MgAl$_2$Te$_2$S$_2$ (Pm, monoclinic) was studied in ML-r²SCAN+rVV10, where its hole mass equals 0.80 m_e. Within ML-r²SCAN, MgNbAsO6 (P-31c) is found to have a hole mass of 3.6 m_e. Within ML-r²SCAN, Mg$_3$Nb$_2$O$_8$ (R-3m, rhombohedral) is found to have a hole mass of 3.18 m_e. Within ML-r²SCAN+rVV10, Ag2Bi2TeSeO2 (P-4m2) is found to have a hole mass of 0.51 m_e. LuScO$_2$I$_2$ (C2/m, monoclinic) was studied in ML-r²SCAN+rVV10, where its hole mass equals 0.83 m_e. Within ML-r²SCAN+rVV10, Ba$_2$Ca$_2$Mg$_{11}$Sb$_{10}$ (P-1, triclinic) is found to have a hole mass of 0.46 m_e. Within ML-r²SCAN+rVV10, C$_7$H$_{11}$NS$_7$ (P2$_1$, monoclinic) is found to have a hole mass of 6.1 m_e. Ba$_3$ZrTi$_2$O$_9$ (Pmm2, orthorhombic) was studied in ML-r²SCAN, where its hole mass equals 2.10 m_e. CsLaP$_2$S$_6$ (P2$_1$/c, monoclinic) was studied in ML-r²SCAN, where its hole mass equals 3.6 m_e. Rb$_2$Fr$_3$F$_8$ (P-1, triclinic) was studied in ML-r²SCAN, where its hole mass equals 15.0 m_e. C$_{11}$H$_9$F$_2$PO$_3$ (P2$_1$, monoclinic) was studied in ML-r²SCAN+rVV10, where its hole mass equals 9.7 m_e. Within ML-r²SCAN+rVV10, Be$_2$Cu$_9$Si$_2$Ge$_2$BS$_{16}$ (I-4, tetragonal) is found to have a hole mass of 1.21 m_e. Within ML-r²SCAN+rVV10, Sc2Sn2O5 (Pcca) is found to have a hole mass of 1.27 m_e. Fe$_2$PdF$_6$ (P4$_2$/mnm, tetragonal) was studied in ML-r²SCAN+U, where its hole mass equals 11.3 m_e. Sc$_2$Sn$_2$O$_7$ (Fd-3m, cubic) was studied in ML-r²SCAN, where its hole mass equals 1.70 m_e. Within ML-r²SCAN+rVV10, KRbNaI$_3$ (Cm, monoclinic) is found to have a hole mass of 3.06 m_e.